{"formula": "cesium strontium bromide (Cs₃Sr₂Br₇)", "sg": "I4/mmm, tetragonal", "xc": "ML-r2SCAN and r2SCAN+rVV10", "static k value": 7.7}
{"formula": "zinc hafnium phosphide (ZnHf₅P₈)", "sg": "F-43m, cubic", "xc": "ML-r2SCAN+rVV10", "plasma energy [eV]": 2.42}
{"formula": "vanadium tin oxide (V₂Sn₃O₈)", "sg": "P6₃mc, hexagonal", "case": "(10-12) slab", "xc": "ML-r2SCAN+U", "E_vac − E_VBM [eV]": 5.60}
{"formula": "intermetallic Fe₄Co₈Ga₃Sn", "sg": "R-3m, rhombohedral", "xc": "ML-r2SCAN meta-GGA", "shear modulus [GPa]": 101}
{"formula": "beryllium difluoride", "sg": "Ibam, orthorhombic", "case": "vacant F site (Va_F)", "xc": "ML-DD-RSH-CAM", "remark": "further charges may be stable", "trap level E_t − E_v (0/-) [eV]": 9.34}
{"formula": "Co₂H₁₉C₃Se₂N₅", "sg": "P-1, triclinic", "xc": "ML-r2SCAN+rVV10", "effective hole mass [m0]": 9.9}
{"formula": "HfOS", "sg": "P213", "case": "Hf vacancy, in the growth that favours it most", "xc": "ML-r2SCAN with HSE06 band edges", "remark": "further charges may be stable", "energy of defect formation with the Fermi level at the gap centre [eV]": 4.18}
{"formula": "film of MgCl₂(0001) on AgInSe₂(101)", "xc": "ML-r2SCAN+rVV10", "remark": "this method failed a lab check", "work per unit area to separate the interface into two free surfaces [J/m2]": 0.13}
{"formula": "manganese aluminum germanide (Mn₄AlGe)", "sg": "Amm2, orthorhombic", "xc": "ML-r2SCAN meta-GGA", "bulk modulus K [GPa]": 87}
{"formula": "TiIr on an amorphous Al₂O₃ substrate, with 2 O/nm² at the interface", "xc": "ML-r2SCAN meta-GGA", "remark": "a learned potential made the glass", "work of separation with slabs frozen at the interface geometry [J/m2]": 3.03}
{"formula": "K4ScRhC2O9", "sg": "Pna21", "xc": "ML-HSE06 hybrid DFT", "high-frequency dielectric constant ε_∞": 2.85}
{"formula": "amorphous B-Ti-Ge-Zr-O (cation ratio B:Ti:Ge:Zr = 33:27:24:16)", "xc": "ML-r2SCAN meta-GGA", "remark": "a learned potential made the glass", "zero-frequency dielectric constant": 11.0}
{"formula": "potassium magnesium iridium chloride (KMgIrCl₆)", "sg": "P-31c, trigonal", "xc": "ML-r2SCAN+rVV10", "effective hole mass [m0]": 7.9}
{"formula": "2L-MnSiSe₃", "xc": "ML-r2SCAN+rVV10", "remark": "this method failed a lab check", "energy per unit area required to separate the layers [J/m2]": 0.262}
{"formula": "intermetallic CaY₄Ga₅", "sg": "P4/mmm, tetragonal", "xc": "ML-r2SCAN meta-GGA", "bulk modulus K [GPa]": 62}
{"formula": "Li5Gd3CoH9O13", "sg": "I4/mmm", "xc": "ML-r2SCAN+U", "remark": "without LO-TO splitting", "highest Γ-point phonon frequency [cm⁻¹]": 3677}
{"formula": "C15H14N2O4", "sg": "P3", "xc": "ML-r2SCAN+rVV10", "formation energy [eV/atom]": -0.20}
{"formula": "MgB₉N", "sg": "R-3m, rhombohedral", "case": "(10-11) slab, from the bulk band edges", "xc": "ML-r2SCAN meta-GGA", "E_vac − E_VBM [eV]": 5.08}
{"formula": "intermetallic Nb₇Mo₅", "sg": "P4/mmm, tetragonal", "xc": "ML-r2SCAN meta-GGA", "bulk modulus K [GPa]": 215}
{"formula": "NaLa₄Mn₅SbSe₁₃", "sg": "C2, monoclinic", "case": "(910) slab", "xc": "ML-r2SCAN+rVV10", "surface formation energy [J/m2]": 0.67}
{"formula": "magnesium gold phosphide (MgAu₂P)", "sg": "R3m, rhombohedral", "xc": "ML-r2SCAN, quasi-harmonic to first order", "r2SCAN-calculated average linear thermal expansivity at T = 300 K [10⁻⁶/K]": 17.1}
{"formula": "HgSn2As2", "sg": "R-3m", "case": "(10-17) surface", "xc": "ML-r2SCAN meta-GGA", "WF [eV]": 4.41}
{"formula": "Im-3m Ta(110) on R-3m KLaTe2(10-14)", "xc": "ML-r2SCAN+rVV10 with HSE06 band edges", "remark": "this method failed a lab check", "electron injection barrier [eV]": 0.28}
{"formula": "AgNbO3/YAlO3 on NaNb0.75Sb0.25O3(001)", "xc": "an ML model of a dielectric-dependent hybrid + SOC", "remark": "this method failed a lab check", "conduction band offset (second layer relative to the first layer) [eV]": 3.73}
{"formula": "cobalt aluminum germanide (CoAl₆Ge₂)", "sg": "P-62m, hexagonal", "case": "(10-10) slab", "xc": "ML-r2SCAN meta-GGA", "adsorption energy of CO calculated with the r²SCAN functional [eV]": -0.83}
{"formula": "cerium bismuth indium oxide (Ce₂BiInO₇)", "sg": "Imma, orthorhombic", "case": "300 K", "xc": "ML-r2SCAN meta-GGA", "isotopically pure κ_ph [W/mK]": 2.80}
{"formula": "amorphous Si-Al-Zr-O (cation ratio Si:Al:Zr = 54:32:14)", "xc": "ML-r2SCAN+rVV10", "remark": "a learned potential made the glass", "density [g/cc]": 2.86}
{"formula": "TiAs2O7", "sg": "C2/c", "case": "Al on Ti's site", "xc": "ML-DD-RSH-CAM", "remark": "further charges may be stable", "trap level E_t − E_v (0/-) [eV]": 2.08}
{"formula": "Ba₂Sr₄As₃N", "sg": "C2/c, monoclinic", "xc": "ML-r2SCAN and r2SCAN+rVV10", "static k value": 24.1}
{"formula": "PdTi on an amorphous Al₂O₃ substrate", "xc": "ML-r2SCAN meta-GGA", "remark": "a learned potential made the glass; this method failed a lab check", "effective work function of the metal on the dielectric [eV]": 4.01}
{"formula": "V3In8Pt3Rh9W", "sg": "P4/nmm", "xc": "ML-r2SCAN meta-GGA", "formation energy [eV/atom]": -0.43}
{"formula": "intermetallic Hf₂Na₂CuAu", "sg": "P4/mmm, tetragonal", "xc": "ML-r2SCAN meta-GGA", "bulk modulus K [GPa]": 48.7}